Output of a DFT surrogate.

Within ML-DFT (PBEsol), Ta8Rb3KS12 (P-3m1) is found to have a predicted VBM–CBM gap of 0.00 eV.